Surrogate-model predictions

ML-estimated r2SCAN+rVV10 run on Hf3AlN(021) on a CeO2(111) substrate (remark: this method failed a lab check: work of separation) finished: work of interfacial separation = 3.06 J m-2
ML-estimated r2SCAN+rVV10 run on TiN(001) coating on SrO(001) (remark: this method failed a lab check: a work of adhesion's change between two substrates) finished: work of separation (WoS) = 0.81 J m-2
ML-estimated r2SCAN+rVV10 run on TiW(110) [bcc (110)] on a Hf2Si(001) substrate finished: work of interfacial separation = 4.07 J m-2
ML-estimated r2SCAN+rVV10 run on AgInS2(101) on a Ga2Te5(100) substrate finished: work of interfacial separation = 0.39 J m-2
ML-estimated r2SCAN+rVV10 run on Cr2AlC(0001) on a Mo3Te4(11-20) substrate finished: work of interfacial separation = 2.29 J m-2
ML-estimated r2SCAN+rVV10 run on YAg(110) on a K2PtS2(011) substrate (remark: this method failed a lab check: work of separation) finished: work of interfacial separation = 0.89 J m-2
ML-estimated r2SCAN+rVV10 run on NiGe(011) on an IrSi(011) substrate finished: work of interfacial separation = 3.43 J m-2
ML-estimated r2SCAN+rVV10 run on VTc(110) on a ZrGe2(021) substrate finished: work of interfacial separation = 3.47 J m-2
ML-estimated r2SCAN+rVV10 run on TmAu(110) on a cubic BN(100) substrate (remark: this method failed a lab check: work of separation) finished: work of interfacial separation = 2.63 J m-2
ML-estimated r2SCAN+rVV10 run on Mg(0001) coating on IrO2(110) (remark: this method has passed no lab check, and failed one on pairs that react) finished: work of separation (WoS) = 3.58 J m-2
ML-estimated r2SCAN+rVV10 run on TiTc(110) on a Ti2InN(0001) substrate finished: work of interfacial separation = 4.89 J m-2
ML-estimated r2SCAN+rVV10 run on Ir(111) on MgB2(10−11) (aluminium diboride structure) (remark: this method has passed no lab check, and failed one on pairs that react) finished: work of separation (WoS) = 3.91 J m-2
ML-estimated r2SCAN+rVV10 run on ZrTe3(001) on a cubic CuI(100) substrate (remark: this method failed a lab check: work of separation) finished: work of interfacial separation = 0.31 J m-2
ML-estimated r2SCAN+rVV10 run on Fe3O4(111) on a MgSiAs2(100) substrate (remark: this method failed a lab check: work of separation) finished: work of interfacial separation = 1.81 J m-2
ML-estimated r2SCAN+rVV10 run on AcOBr(001) on a BeF2(10-11) substrate finished: work of interfacial separation = 0.68 J m-2
ML-estimated r2SCAN+rVV10 run on P63mc BeO(10-10) on Fm-3m CaTe(100) finished: work of interfacial separation = 0.97 J m-2
ML-estimated r2SCAN+rVV10 run on YIr2(100) on a ZrMo2(100) substrate finished: work of interfacial separation = 6.09 J m-2
ML-estimated r2SCAN+rVV10 run on SrTl(110) on a ThIr5(10-10) substrate finished: work of interfacial separation = 2.85 J m-2
ML-estimated r2SCAN+rVV10 run on I4/mmm In(110) on Cmce Ga(111) finished: work of interfacial separation = 1.16 J m-2
ML-estimated r2SCAN+rVV10 run on CaMg2N2(10-11) on a Sr2Ta2O7(010) substrate finished: work of interfacial separation = 0.78 J m-2
ML-estimated r2SCAN+rVV10 run on NbGa3(001) on a hexagonal Co(10-11) substrate finished: work of interfacial separation = 3.85 J m-2
ML-estimated r2SCAN+rVV10 run on Zr2Ni(211) on a ZrNi3(10-11) substrate finished: work of interfacial separation = 4.55 J m-2
ML-estimated r2SCAN+rVV10 run on V3Ge(100) on an OsSi(100) substrate (remark: this method failed a lab check: work of separation) finished: work of interfacial separation = 5.23 J m-2
ML-estimated r2SCAN+rVV10 run on Sn(101) on a Nb4O5(201) substrate finished: work of interfacial separation = 1.36 J m-2